Surrogate-model predictions

With ML-r²SCAN, we obtain for diffusion of carbon-site gold via carbon vacancies in cubic TaC (tantalum(IV) carbide) (space group Fm$\bar{3}$m) (rock-salt) a migration barrier of 3.9 eV.
Calculations on Nb migration by the interstitial mechanism in ZnTe (space group F-43m) (zinc-blende, charge +1) with ML-predicted r²SCAN yield a migration barrier of 1.13 eV.
With surrogate r²SCAN, we obtain for diffusion of carbon-site silicon via carbon vacancies in cubic C (carbon) (space group Fd$\bar{3}$m) (diamond-cubic, q=0) a migration barrier of 8.11 eV.
Calculations on Te migration by the vacancy mechanism in Al (space group Fm-3m) (fcc, on Al's site, paired with a vacancy of Al) with ML-predicted r²SCAN yield a migration barrier of 0.92 eV.
With surrogate r²SCAN, we obtain for molybdenum diffusing interstitially in tetragonal GeO$_{2}$ (germanium(IV) oxide) (space group P4$_{2}$/mnm) (rutile, q=+4) a migration barrier of 1.65 eV.
Calculations on In migration by the vacancy mechanism in Au (space group Fm-3m) (fcc, on Au's site, paired with a vacancy of Au) with ML-predicted r²SCAN yield a migration barrier of 0.79 eV.
With ML-HSE06, we obtain for Bi migration by the vacancy mechanism in SiC (space group P63mc) (4H, on Si's site, paired with a vacancy of Si, charge -1) a migration barrier of 4.59 eV.
With ML-r²SCAN, we obtain for antimony diffusing interstitially in rhombohedral LaAlO$_{3}$ (lanthanum aluminium oxide) (space group R$\bar{3}$c) (rhombohedral, q=+1) a migration barrier of 1.13 eV.